Values estimated by a neural network for known or invented materials (not first-principles results)

ML-DFT-HSE06 run on monoclinic Mg2Zn2Ge3Te5Se2 (No. 9) finished: electronic contribution to the dielectric constant = 10.1
ML-DFT-r2SCAN run on cubic Ti2MnRu (No. 225) finished: estimated band gap = 0.00 eV
ML-r2SCAN with HSE06 band edges run on KZn2(HPO4)(PO4) (P-1), Li on Zn's site, in the growth that favours it most (remark: further charges may be stable) finished: defect formation energy with E_F halfway between the VBM and CBM = 0.24 eV
ML-DFT-r2SCAN run on monoclinic ordered Ge0.125Sn0.875O2 (No. 9), (010) slab finished: surface energy γ = 1.43 J/m^2
ML-DFT-r2SCAN run on triclinic Ti5WO13 (No. 2), at 300 K finished: lattice thermal conductivity κ_pure of isotopically pure material = 3.7 W m⁻¹ K⁻¹
ML-DFT-r2SCAN run on monoclinic Ca2Al6Ga18Ir3Rh9 (No. 6) finished: estimated band gap = 0.00 eV
ML-PBEsol with spin–orbit coupling run on cubic BiPdS (No. 198) finished: electrical resistivity at 300 K = 62 μΩ·cm
ML-r2SCAN+rVV10 run on Ca(001) on B-ended TaB2(0001) (aluminium diboride structure) (remark: this method failed a lab check) finished: reversible work per unit area to separate the interface into two free surfaces = 2.91 J/m^2
ML-r2SCAN+U run on Ni2PtF6 (P42/mnm) finished: estimated band gap = 2.03 eV
ML-DFT-r2SCAN run on CaMg2Au4Ge (R-3m) finished: free-carrier plasma frequency = 5.11 eV
ML-RPBE run on MgRh2Si2 (I4/mmm), (001) surface finished: adsorption energy of atomic hydrogen at the GGA-RPBE level = -0.02 eV
an ML model of the study of adsorption in HSE06+D4 (starting from r2SCAN's structures) run on tetragonal InTaC2 (No. 123), (110) slab finished: HSE06-D4 E_ad of H = -0.83 eV
ML-DFT-r2SCAN run on monoclinic Ba8Sn2Bi (No. 12) finished: shear modulus of elasticity = 9.6 GPa
ML-DFT-r2SCAN run on rhombohedral AcFeAgPd2F6 (No. 160) finished: free-carrier plasma frequency = 1.51 eV
ML-r2SCANh run on triclinic Na2LiY3S6O24 (No. 1) (remark: without LO-TO splitting) finished: highest Γ-point phonon frequency = 1289 cm-1
ML-DFT-r2SCAN run on cubic silver bromide (No. 216) finished: ε_elec from r2SCAN = 4.01